Machine-learning estimates, not calculations

Compound & Space group & System & Method & Binding energy E_b for neutral pair from neutral constituents (positive means attraction) [eV] \\
\hline
α-quartz silica & P3_221 & As-Si pair (As_O–Si_i) & ML-predicted HSE06 hybrid DFT & 3.43 \\